Machine-learning estimates, not calculations

CuZn(110) on ZrO2(111) (baddeleyite structure) by ML-estimated r2SCAN+rVV10 (remark: this method failed a lab check: a work of adhesion's change between two substrates) → work of separation 0.9 J/m²
andalusite-type Al₂SiO₅ (001)/Y (0001) interface by ML-estimated r2SCAN+rVV10 (remark: this method failed a lab check: a work of adhesion's change between two substrates) → work of separation 2.2 J/m²
hexagonal Re (10-10)/orthorhombic SiS₂ (010) junction by ML-estimated r2SCAN+rVV10 (remark: this method failed a lab check: work of separation) → work of separation 2.01 J/m²
I41/a CaZnF4(101) on R-3m Ba3Nb2O8(01-12) by ML-estimated r2SCAN+rVV10 → work of separation 1.04 J/m²
Pm-3m VTc(110) on Pm-3m BaNbO3(110) by ML-estimated r2SCAN+rVV10 → work of separation 2.33 J/m²
tetragonal Mo₃B₂ (110)/B2 TmTl (110) junction by ML-estimated r2SCAN+rVV10 → work of separation 3.37 J/m²
B1 HoS (100)/C-type Lu₂Si₂O₇ (110) junction by ML-estimated r2SCAN+rVV10 (remark: this method failed a lab check: work of separation) → work of separation 1.16 J/m²
distorted antiperovskite Ca₃AsN (100)/cubic PbTe (110) junction by ML-estimated r2SCAN+rVV10 → work of separation 0.93 J/m²
hexagonal Nb₂AlC (0001)/α-GaGeTe (0001) junction by ML-estimated r2SCAN+rVV10 (remark: this method failed a lab check: work of separation) → work of separation 1.63 J/m²
tetragonal Ni₃P (101)/hexagonal Na₃P (0001) junction by ML-estimated r2SCAN+rVV10 (remark: this method failed a lab check: work of separation) → work of separation 1.42 J/m²
cubic ZrMo₂ (111)/orthorhombic SnS (100) junction by ML-estimated r2SCAN+rVV10 (remark: this method failed a lab check: work of separation) → work of separation 2.46 J/m²
C49-type ZrSi₂ (001)/Al (001) interface by ML-estimated r2SCAN+rVV10 (remark: this method has passed no lab check, and failed one on pairs that react) → work of separation 2.29 J/m²